compound, space group, method, imaginary dielectric function ε2 (interband only) at 1.5 eV
AgPdAs2, R-3m, ML-r2SCAN, 27.3
AlAgAuPd, No. 216, ML-r2SCAN, 1.36
Al2Ni2La, No. 129, ML-r2SCAN, 18.7
Ca4Al2Cu8Si3Ge3, R3, ML-r2SCAN, 15.2
Ir2WHg, No. 123, ML-r2SCAN, 30.6
YZnSn, P63mc, ML-r2SCAN, 25.5
InPtPr, No. 189, ML-r2SCAN, 19.4
Cu2PdP4, No. 70, ML-r2SCAN, 14.2
Al2Y6S3, No. 12, ML-r2SCAN, 15.6
LaTiNb6P12Rh6, No. 99, ML-r2SCAN, 23.7
Ir2RhSc3Si3, No. 2, ML-r2SCAN, 19.3
Y2Ag2Zn, Immm, ML-r2SCAN, 20.3
InCrAlTiSr4Sb, No. 59, ML-r2SCAN, 16.2
CuPdMgLa, No. 160, ML-r2SCAN, 17.1
SnPd2Si, No. 187, ML-r2SCAN, 16.6
Ru4MoMg3, No. 123, ML-r2SCAN, 25.8